Estimates, from a fitted model

CdSiSb2 is described by an ML-estimated Debye temperature of 270 kelvin.
What's the ML-estimated average volume per atom of Li5B2P3O13? It's 9.83 Å³ per atom.
The ML-estimated fundamental gap of Cd3In6MgS13 (cadmium indium magnesium sulfide) is roughly 2.2 eV.
Near room temperature, the ML-estimated modulus of compression of V0.388Ta0.582Sb2 (vanadium tantalum antimonide) is 120 GPa.
Short answer: ML-estimated band gap of AsCsZn is 1.2 eV.
Table 1. Selected properties of Sc12Al2S9N8. ML-estimated ionisation energy: 5.4 electron volts
Worth remembering: RbYO2 (rubidium yttrium oxide) has an ML-estimated bulk modulus of 86 GPa.
Table 1. Selected properties of SiSbOs (P21/c, #14). ML-estimated Debye temperature: 321 K
The ML-estimated band gap exhibited by O6PbSr2Te is 2.79 eV.
Short answer: ML-estimated second-order elastic constant C44 of Im-3m Cr0.85Ti0.15 is 104 GPa.
At 300 K, HfVSi (hafnium vanadium silicide) has an ML-estimated Debye temperature of 386 K.
As a reference point, Sr2BeGe2O7 has an ML-estimated static dielectric constant of 9.0.